Neural-network predictions (not calculations).

orthorhombic Nb2B3(010) deposited on orthorhombic BaPd(010)
functional: ML-r²SCAN+rVV10
remark: this method failed a lab check
ideal work of separation: 1.62 J/m2

ML antimonene/Pd(110) interface
functional: ML-r²SCAN+rVV10 with HSE06 band edges
remark: this method failed a lab check
electron injection barrier: 1.03 eV

ML Bi2Se3/Pd(111) interface
functional: ML-r²SCAN+rVV10
work of separation without relaxation: 1.56 J/m2

B18C5N17 (space group I-4)
functional: ML-HSE06
estimated energy gap: 0.41 eV